- a-Al2O3-Sc2O3 (36 mol% Sc2O3, balance Al2O3): ML-r²SCAN (remark: a learned potential made the glass) ΔE_f -3.31 eV atom⁻¹
- Ba2Y3Al3Pd3Pt3 (1-11) surface (space group P-1): an ML model of the study of adsorption in HSE06+D4 (starting from r²SCAN's structures) adsorption energy of nitrogen from HSE06 with the D4 dispersion correction -1.38 eV
- CrVO2ClF (space group Ima2): ML-r²SCAN+U effective mass (holes) 7.2 m₀
- Pb4MgSe5 (lead magnesium selenide) (space group Cmmm): ML-r²SCAN+rVV10 heat of formation -0.79 eV atom⁻¹
- C14H10BrCdN2O3S (space group P-1): ML-r²SCAN+rVV10 effective mass (holes) 7.4 m₀
- ZrTa2C (zirconium tantalum carbide) (space group Cmmm): ML-r²SCAN room-temperature resistivity 20.4 micro-ohm cm
- Zn-Cr-Co compound ZnCr2Co3 (space group P4/mmm): ML-revTPSS heat of formation 0.05 eV atom⁻¹
- Sr3Cr9GaSi9 (strontium chromium gallium silicide) (space group R-3): ML-r²SCAN heat of formation -0.23 eV atom⁻¹
- CsK2ScV2O8 (10-10) surface (space group P-3m1), from the bulk band edges: ML-r²SCAN E_vac − E_VBM 6.32 eV
- RbLaTeSe (space group R3m): ML-r²SCAN+rVV10 bulk modulus K 31.9 GPa
- FeCo6Ge (iron cobalt germanide) (space group P-6m2), (20-21) surface plane: an ML model of the study of adsorption in HSE06+D4 (starting from r²SCAN's structures) E_ads of CO (HSE06+D4) -1.99 eV
- MgB2TiN4 (space group I-42m): ML-r²SCAN static dielectric constant 14.4
- NaAgO (sodium silver oxide) (space group I4/mmm): ML-TASK estimated band gap 2.26 eV
- Sr-Rh-Sn compound Sr2Rh2Sn (space group Fdd2), (311) surface plane: ML-r²SCAN work function 3.03 eV
- a-Si0.66Ba0.34O0.51N0.77: ML-r²SCAN (remark: a learned potential made the glass) static dielectric constant ε_0 11.3
- film of hexagonal Ti2AlC(0001) on cubic BaZrO3(110), fit 2: ML-r²SCAN+rVV10 with HSE06 band edges (remark: this method failed a lab check) barrier height Φ_Bn 0.17 eV
- CdS (cadmium sulfide) (space group F-43m), H_i defect: an ML model of the study of a defect (r²SCAN, against HSE06's band edges) (remark: further charges may be stable) ΔE_f of the defect at midgap under optimal growth conditions for its formation 1.17 eV
- a-Si0.46Y0.38Ta0.16O1.03N0.58: ML-r²SCAN+rVV10 (remark: a learned potential made the glass) Young's modulus 119 GPa
- monoclinic Ta2O5(111)/orthorhombic BaZnOS(010): ML-r²SCAN+rVV10 (remark: this method failed a lab check) work per unit area to separate the interface into two free surfaces 0.75 J m⁻²
- Sr2Pt4Ga3As (strontium platinum gallium arsenide) (space group P-4m2): ML-r²SCAN bulk modulus K 107 GPa
- Mg3VS4 (space group P2/c): ML-r²SCAN modulus of elasticity in shear 58 GPa
- Ba0.5Pb0.5Ti0.75Ge0.25O3/BaTiO3 heterojunction, strained to NaSbO3 (001): an ML model of a dielectric-dependent hybrid+SOC (remark: this method failed a lab check) valence band step from BaTiO3 to Ba0.5Pb0.5Ti0.75Ge0.25O3 0.72 eV
- Hf-Mn-Al compound Hf2Mn3Al (space group P63/mmc): ML-revTPSS heat of formation -0.31 eV atom⁻¹
- AgGeCdSiS4 (space group Pc), v_Ge⁰ defect, Ge-rich: ML-r²SCAN ΔE_f 0.91 eV